{"formula": "Sr2Co2Fe15", "sg": "R-3m", "xc": "ML-r²SCAN", "figure of merit ρ_0λ [×10⁻¹⁶ Ω m²]": 18.1}
{"formula": "Fe7 Ta1 Ti6 Zn4", "sg": "F-43m, No. 216", "xc": "ML-r²SCAN", "figure of merit ρ_0λ [×10⁻¹⁶ Ω m²]": 19.6}
{"formula": "Fe2Ru2Ir5", "sg": "C2/m", "xc": "ML-r²SCAN", "figure of merit ρ_0λ [×10⁻¹⁶ Ω m²]": 12.4}
{"formula": "Ce1 Cu4 Pb4 Y3", "sg": "P6_3/mmc, No. 194", "xc": "ML-r²SCAN", "figure of merit ρ_0λ [×10⁻¹⁶ Ω m²]": 59.9}
{"formula": "Ca5Pt", "sg": "Cm", "xc": "ML-r²SCAN", "figure of merit ρ_0λ [×10⁻¹⁶ Ω m²]": 28.3}
{"formula": "Mg5Pd", "sg": "C2/m", "xc": "ML-r²SCAN", "figure of merit ρ_0λ [×10⁻¹⁶ Ω m²]": 13.2}
{"formula": "Ga2 V2 Zr1", "sg": "I4/mmm, No. 139", "xc": "ML-r²SCAN", "figure of merit ρ_0λ [×10⁻¹⁶ Ω m²]": 15.9}
{"formula": "Co6 Cu2 N1", "sg": "Fm-3m, No. 225", "xc": "ML-r²SCAN", "figure of merit ρ_0λ [×10⁻¹⁶ Ω m²]": 13.0}
{"formula": "P3 Pd6 Sm2", "sg": "P-62m, No. 189", "xc": "ML-r²SCAN", "figure of merit ρ_0λ [×10⁻¹⁶ Ω m²]": 25.9}
{"formula": "Cu3 Ni1 Y4", "sg": "P-6m2, No. 187", "xc": "ML-r²SCAN", "figure of merit ρ_0λ [×10⁻¹⁶ Ω m²]": 17.4}
{"formula": "Ga3 La2 Sr1", "sg": "Cmmm, No. 65", "xc": "ML-r²SCAN", "figure of merit ρ_0λ [×10⁻¹⁶ Ω m²]": 21.5}
{"formula": "Se1 Si1", "sg": "Cmcm, No. 63", "xc": "ML-r²SCAN", "figure of merit ρ_0λ [×10⁻¹⁶ Ω m²]": 513}
{"formula": "Al2 Ir1 P1 Pt1", "sg": "P-3m1, No. 164", "xc": "ML-r²SCAN", "figure of merit ρ_0λ [×10⁻¹⁶ Ω m²]": 13.5}
{"formula": "Ir5 La12 Pd1", "sg": "C2/m, No. 12", "xc": "ML-r2SCAN+rVV10", "figure of merit ρ_0λ [×10⁻¹⁶ Ω m²]": 25.8}
{"formula": "Al2 C3 Ga4 Sc8 Tb4", "sg": "C2/m, No. 12", "xc": "ML-r²SCAN", "figure of merit ρ_0λ [×10⁻¹⁶ Ω m²]": 44.2}
{"formula": "Co2MnN3", "sg": "Imm2", "xc": "ML-r²SCAN", "figure of merit ρ_0λ [×10⁻¹⁶ Ω m²]": 30.4}
{"formula": "S1 Sc3 Se3", "sg": "I4_132, No. 214", "xc": "ML-r2SCAN+rVV10", "figure of merit ρ_0λ [×10⁻¹⁶ Ω m²]": 28.3}
{"formula": "Fe6CuAlC", "sg": "F-43m", "xc": "ML-r²SCAN", "figure of merit ρ_0λ [×10⁻¹⁶ Ω m²]": 14.9}
{"formula": "Ba1 Cu4 In6", "sg": "P-6m2, No. 187", "xc": "ML-r²SCAN", "figure of merit ρ_0λ [×10⁻¹⁶ Ω m²]": 18.0}
{"formula": "ordered Hf0.5Zr1.5Ir", "sg": "Pmc2_1, No. 26", "xc": "ML-r²SCAN", "figure of merit ρ_0λ [×10⁻¹⁶ Ω m²]": 19.1}
{"formula": "Cu6 Fe1 Se8 Ti1", "sg": "P-42m, No. 111", "xc": "ML-r²SCAN", "figure of merit ρ_0λ [×10⁻¹⁶ Ω m²]": 51.8}
{"formula": "Ir2 O7 Ru1", "sg": "C222_1, No. 20", "xc": "ML-r²SCAN", "figure of merit ρ_0λ [×10⁻¹⁶ Ω m²]": 26.2}
{"formula": "C2 Co2 W17", "sg": "P1, No. 1", "xc": "ML-r²SCAN", "figure of merit ρ_0λ [×10⁻¹⁶ Ω m²]": 20.4}
{"formula": "P4 V5", "sg": "P1, No. 1", "xc": "ML-r²SCAN", "figure of merit ρ_0λ [×10⁻¹⁶ Ω m²]": 59.6}